ML estimates for materials that may not exist

Au₃NbTe₄ (P-43m), point defect Hᵢ, at the chemical potential limit most favorable to the defect
functional: ML-r2SCAN+rVV10 with HSE06 band edges
remark: further charges may be stable
energy of defect formation with the Fermi level at the gap centre: 1.49 eV